InB2P3 in Cc, no. 9, In-on-B antisite, in the growth that favours it most / ML-r²SCAN+rVV10 with HSE06 band edges (remark: further charges may be stable) / defect formation energy at mid-gap 1.64 eV